According to ML-HSE, N on O's site in V2O3(SeO4)2 (C2/c) (remark: further charges may be stable) has a (+1/0) donor level above the valence band of 1.74 eV.
At the ML-BEEF-vdW, on RPBE's structures level, a (001) slab of orthorhombic SrNi2Rh intermetallic (Pmmn) shows a CO adsorption energy (BEEF-vdW) of -1.41 eV.